Estimated by a model fitted to DFT

ML-r2SCAN+rVV10 gives the R-3m Ti5Al2C3(0001)/P6/mmm LaGa2(0001) interface a work of interfacial separation of 3.57 J/m2. ML-r2SCAN+rVV10 gives the Fd-3m HfMo2(110)/Cc Cu2GeS3(010) interface (remark: this method failed a lab check: work of separation) a work of interfacial separation of 3.63 J/m2. ML-r2SCAN+rVV10 gives the Fm-3m InTe(110)/P4/mmm CoPt(101) interface a work of interfacial separation of 1.81 J/m2. ML-r2SCAN+rVV10 predicts that the Pm-3m RuAl(100)/C2/m CuAl(11-2) interface has a work of interfacial separation of 5.37 J/m2. ML-r2SCAN+rVV10 predicts that the P63/mmc Mo2GaC(0001)/Fd-3m YIr2(100) interface has a work of interfacial separation of 4.75 J/m2. ML-r2SCAN+rVV10 predicts that MgO(001) (rock salt type) with a Pt(111) overlayer (remark: this method failed a lab check: a work of adhesion's change between two substrates) has a work of separation (WoS) of 1.07 J/m2. ML-r2SCAN+rVV10 predicts that I4/mcm CuAl2(110) on P63/mmc CuS(0001) has a work of interfacial separation of 1.68 J/m2. ML-r2SCAN+rVV10 gives the C2/m TiO(201)/Pm-3m BaZrO3(100) interface (remark: this method failed a lab check: work of separation) a work of interfacial separation of 1.96 J/m2. ML-r2SCAN+rVV10 predicts that P42/mnm TaO2(100) on Pnma NiSi(111) has a work of interfacial separation of 1.57 J/m2. ML-r2SCAN+rVV10 predicts that P4/mmm NbRu(101) on P63/mmc Sc2O2S(0001) (remark: this method failed a lab check: work of separation) has a work of interfacial separation of 1.88 J/m2. ML-r2SCAN+rVV10 predicts that P63/mmc Be(0001) on Fm-3m PbSe(110) (remark: this method failed a lab check: work of separation) has a work of interfacial separation of 0.8 J/m2. ML-r2SCAN+rVV10 gives the P4/mmm CuAu(101)/Pm-3m TmIn3(100) interface a work of interfacial separation of 2.4 J/m2.